| Formula | Symmetry | System | Theory | Remark | Result |
|---|---|---|---|---|---|
| La2Rh3Sn | R-3m, No. 166 | (01-15) surface plane | an ML model of the study of adsorption in HSE06 (starting from r²SCAN's structures) | - | adsorption energy of NH3 by HSE06 -0.9 eV |
| a-Hf0.66Al0.21B0.13OxNy (N/(N+O) = 0.26) | - | - | ML-DFT (r2SCAN) | a learned potential made the glass | static dielectric constant 17 |